Values estimated by a neural network for known or invented materials (not simulated directly).

1. (01-13)-oriented trigonal Sr4Zn2P2Se3 surface (space group #164): ML-r2SCAN+rVV10 surface energy 0.7 J/m2
2. Au-doped Ta at 600 K: ML-DFT-r2SCAN free energy of segregation to grain boundaries -0.5 eV
3. monoclinic Cs2LiBAs2 (space group #15): ML-r2SCAN+rVV10 hole mass 1.2 m_e
4. cubic CdAl2O4 (space group #227): ML-DFT-r2SCAN energy of formation -2.7 eV/atom